Output of a DFT surrogate for possibly hypothetical materials.

With ML-r²SCAN, we obtain for a (103)-oriented surface of ZrInNi intermetallic in No. 74 an electron work function of 4.04 eV. Calculations on amorphous Ga oxynitride with 13% N with ML-r²SCAN (remark: a learned potential made the glass) yield a predicted band gap E_g including band-tail states of 2.66 eV. Calculations on orthorhombic nickel monosilicide (001)/cubic indium arsenide (110) with ML-r²SCAN+rVV10 (remark: this method failed a lab check) yield a work of separation (WoS) of 1.42 J m-2. Calculations on the strontium copper ruthenium oxide Sr7CuRuO9 in No. 164 with ML-r²SCAN yield a modulus of rigidity (G) of 54 GPa. Calculations on Fm-3m Tl2PtCl6(111) on P-3m1 Nd2O2Se(01-11) with ML-r²SCAN+rVV10 with HSE06 band edges (remark: 4f levels left out) yield an E_v(Tl2PtCl6) - E_v(Nd2O2Se) of -1.88 eV. Calculations on amorphous Ge0.1As0.38Se0.36S0.16 with an ML model of a learned potential yield a ρ_mass of 3.88 g/cm³. With ML-r²SCAN+rVV10, we obtain for tetragonal barium peroxide (001)/indium monoselenide (0001) (P-6m2) (remark: this method failed a lab check) a work of separation (WoS) of 0.30 J m-2. With ML-r²SCAN+rVV10, we obtain for Os(0001) on Sr2TiO4(001) (K2NiF4 structure) (remark: this method failed a lab check) an interfacial cleavage energy of 1.00 J m-2. Calculations on molybdenum disilicide in contact with F-terminated diamond (111) with ML-r²SCAN yield an interfacial energy of -3.36 J m-2. Calculations on the gadolinium uranium sulfide Gd6US12 in No. 148 with ML-r²SCAN (remark: without LO-TO splitting) yield a maximum zone-center phonon frequency (no LO-TO splitting) of 365 cm-1. With ML-HSE06, we obtain for a (001)-oriented surface of calcium tin oxide Ca2SnO4 in No. 139 (from the bulk band edges) an ionization potential (IP) of 5.74 eV. Calculations on an In_P center in FeInPS6Te in No. 8 (in the growth environment that most promotes this defect) with ML-r²SCAN with HSE06 band edges (remark: further charges may be stable) yield a defect formation enthalpy with the Fermi energy at midgap of 1.24 eV. Calculations on Sc4Co19Cu6Ru3 intermetallic in No. 4 with ML-r²SCAN yield a B_0 of 169 GPa. With ML-r²SCAN+rVV10, we obtain for monolayer GeSe on Co(0001) an unrelaxed interfacial cleavage energy of 2.50 J m-2. Calculations on Ag(001) on Li-ended LiAlO2(101) (γ-LiAlO2 structure) with ML-r²SCAN+rVV10 (remark: this method failed a lab check) yield an interfacial cleavage energy of 0.55 J m-2. Calculations on CaPdPt2H6 in Fm-3m with ML-PBEsol yield a predicted band-gap energy of 0.00 eV. With ML-r²SCAN+rVV10, we obtain for P-3m1 MgI2(0001) on P63mc ZnS(0001)A [4H polytype] (remark: this method failed a lab check) a work of separation (WoS) of 0.19 J m-2. Calculations on amorphous Al0.33B0.31Si0.31Zr0.05O1.68 with ML-r²SCAN with HSE06's shift (remark: a learned potential made the glass; this method failed a lab check) yield a predicted Tauc-plot optical bandgap of 6.07 eV. Calculations on ZrVSi in contact with germanium (111) with ML-r²SCAN with HSE06 band edges (remark: this method failed a lab check) yield a barrier height Φ_Bn of 0.48 eV. With ML-r²SCAN with HSE06's shift, we obtain for amorphous Si50Na36W14 oxide (remark: a learned potential made the glass; this method failed a lab check) a predicted Tauc-plot optical bandgap of 4.77 eV. With ML-r²SCAN, we obtain for amorphous Mo68Ta18Ag10Y4 oxide (remark: a learned potential made the glass) a static dielectric constant of 14.7. With ML-r²SCAN, we obtain for Al3V on amorphous Al2O3 (remark: a learned potential made the glass; this method failed a lab check) a WF_eff of 3.70 eV. Calculations on monolayer ZrS2 on NbC(100) with ML-r²SCAN+rVV10 yield an unrelaxed interfacial cleavage energy of 1.06 J m-2. With ML-r²SCAN+rVV10, we obtain for body-centered cubic tantalum (100)/ζ-Fe2N-type ditungsten carbide (101) (remark: this method failed a lab check) a work of separation (WoS) of 5.71 J m-2.